Estimates, from a fitted model

Columns: ML-estimated energy gap [electron-volts]; ML-estimated Debye temperature [kelvin]; ML-estimated rigidity modulus [GPa]; ML-estimated formation enthalpy per atom [eV/atom]; ML-estimated melting point T_m [K]
C4H9N5O = 5.6 303 6.1 -0.08 328
Nd2.99Sm0.01WBr3O6 (P63/m) = 3.3 297 43.3 -2.97 1669
Nd2Se0.98S0.02O2 (P-3m1, #164) = 3.6 348 56 -3.49 2253
GaBiWO6 = 3.2 366 59 -1.94 1371
Ag3AlO3 = 2.0 217 16.9 -1.27 1148
KScTe2 = 1.7 211 19.8 -1.44 1449
Li2Sn3NiSe8 = 0.9 205 17.6 -0.62 905
CoSrSiO4 = 3.7 463 46.1 -2.76 1751
CeSmPd3S9 = 1.0 273 29.8 -1.06 1274
Sc2ZnSe0.79S3.21 = 1.9 339 32.5 -1.80 1702
NaSi2P3 = 2.0 387 25.4 -0.41 1273
CaMgSO = 4.8 486 46.4 -2.62 1925
CrSr2Cl7 = 2.9 223 13.0 -2.26 935
Cs0.05In0.95Br = 2.2 132 7.9 -0.77 541
H6HfI6O20 = 4.0 242 16.2 -0.83 662
FeAsSe3 = 0.78 202 17.0 -0.27 872
O6PrPtSrZn = 2.2 360 56 -2.27 1761
Lu0.32Nd0.68VO4 = 3.5 395 47.1 -3.14 1982
Ge3P4 (I-43d, #220) = 1.1 383 39.8 -0.10 1060
Ag0.1Cd0.76Hg0.04In2.1Te4 = 1.0 160 14.1 -0.42 1010
EuCdGeSe3.6Te0.4 = 2.1 188 17.6 -1.04 1159
ZnMnIrO6 = 0.54 441 66 -1.29 1256
Ca3YV7Te2O26 = 2.8 378 30.7 -2.52 1326
Na2CeN6O18 = 3.6 267 9.8 -0.89 537